Neural-network predictions (not first-principles results):

We ran ML-r²SCAN on CuBSnS4 in I-4 and found that its specific heat at constant volume at 298 K is 0.456 J/(g K).
When C13H11ICuN3 in Cmc21 is calculated with ML-r²SCAN+rVV10, the θ_Debye is 243 K.
We ran ML-r²SCAN shifted to the HSE06 gap on KNaLa2Ag(BO3)3 in Ima2 and found that its birefringence (λ = 589 nm) is 0.0241.
We ran ML-r²SCAN with spin–orbit coupling on Rb3AsTe3 in P1 and found that its CB spin-splitting coefficient α is 0.1514 eV Å.
When La8Co4Si in C2/m is calculated with ML-r²SCAN, the Fermi-surface rms average of v_F is 2.44 ×10⁵ m/s.
We ran ML-r²SCAN on Sr4RuNbO8 in Cmmm and found that its E(lowest non-FM order) − E(FM) is -2 meV per magnetic atom.
When Lu6H6Br4O2 in P-1 is calculated with ML-r²SCAN+rVV10, the predicted band gap volume deformation potential is 1.20 eV.
When Na3LuO3 in I-43m is calculated with ML-r²SCAN, the energy of the next conduction band above the lowest one is 1.69 eV.